Estimates for ideal, clean interfaces

Compound & Method & Remark & Ideal work of separation (W$_{sep}$) [J/m^2] \\
\hline
cubic InP(110) with a cubic Sc$_{3}$InN(100) overlayer & estimated r2SCAN+rVV10 & this method failed a lab check: work of separation & 1.86 \\
F-43m CdS(100) on Pm-3m Mg3NF3(100) & estimated r2SCAN+rVV10 & - & 0.89 \\
orthorhombic Sr$_{3}$P$_{4}$(100) with a SnSe(010) [Cmcm] overlayer & estimated r2SCAN+rVV10 & - & 0.56 \\
hexagonal Mg(0001) with a hexagonal WB$_{2}$(0001) overlayer & estimated r2SCAN+rVV10 & - & 3.41 \\